Estimates, from a fitted model

For each compound: ML-estimated fundamental band gap [eV]; ML-estimated melting point [K]; ML-estimated bulk modulus [GPa]; ML-estimated coefficient of thermal conductivity [W/(m K)]; ML-estimated polycrystalline Young's modulus [GPa]
InSr2O3Br = 3.58, 1749, 80, 2.5, 96
Cu3MnO8B2 = 1.86, 1236, 78, 3.7, 102
CoYb2S4 = 1.58, 1660, 73, 2.0, 80
Li0.5Zn0.27Ge1.5Ga0.73N3 = 3.40, 1694, 155, 14, 227
TiCd0.95Hg0.05O3 = 3.67, 1639, 171, 3.1, 167
InBa2CuSe4 = 1.80, 1348, 42.0, 0.8, 55
Lu2Pr2P2Se3S8 = 2.25, 1391, 52, 1.0, 62
CdS0.2Te0.8 = 1.46, 1321, 45.5, 1.9, 40.5
CuScTlS3 = 1.32, 1216, 52, 1.2, 73
Sr2CdTeS6 = 2.17, 1044, 42.3, 0.8, 52
Zn0.76Mn0.24Se = 2.80, 1523, 61, 4.6, 63
Li0.95Mg1.05N2 = 2.39, 1266, 78, 11, 164
Nb4K8As2Se4O27 = 3.76, 1092, 37.7, 1.1, 59
GeBi5.52Sb0.48Te10 = 0.20, 812, 36.6, 0.8, 48.7
Mn4MgSb2S10 (Pbcm, #57) = 1.46, 1147, 43.9, 1.4, 61
Gd3CBr5 (P-1, #2) = 1.13, 1235, 28.4, 1.1, 37.1